SrAg5 [P6/mmm] by ML-DFT (r2SCAN) => intrinsic resistivity at 300 K 8.4 micro-ohm cm
Ga7InAs8 [F-43m], arsenic antisite on the indium site (AsIn) by ML-r2SCAN with HSE06 band edges (remark: further charges may be stable) => ε(+/0) − Ev 0.80 eV
Ni7Pt5 [C222] by ML-DFT (r2SCAN) => predicted bandgap 0.00 eV
Sr2VFe6Bi3O18 [P2/c], neutral vanadium vacancy (Vac_V), V-rich chemical potentials by ML-r2SCAN+U => energy of formation 11.17 eV